A fitted model's guesses for materials that may not exist (not simulated directly).

KRaHgAs [F-43m] was studied in ML-r2SCAN+rVV10, where its CBM effective mass equals 0.29 m_e. K₂PdBr₂F₂ [Cmmm] was studied in ML-r2SCAN+rVV10, where its CBM effective mass equals 1.07 m_e. Ba3YU2O9 [Cm] was studied in ML-r2SCAN+U, where its CBM effective mass equals 7.5 m_e. Within ML-r2SCAN+U, Mg2CrMo2F16 [Cm] is found to have a CBM effective mass of 13.7 m_e. CaAlGeN₃ [P2₁] was studied in ML-r2SCAN+rVV10, where its CBM effective mass equals 0.37 m_e. Within ML-r2SCAN+rVV10, Tl2AsOF5 [I4mm] is found to have a CBM effective mass of 0.69 m_e. Within ML-r2SCAN+rVV10, CaCeAlBr₆ [P312] is found to have a CBM effective mass of 48 m_e. Within ML-r2SCAN+rVV10, C₃₆H₃₄Br₂NiO₆ [P1̄] is found to have a CBM effective mass of 13.3 m_e.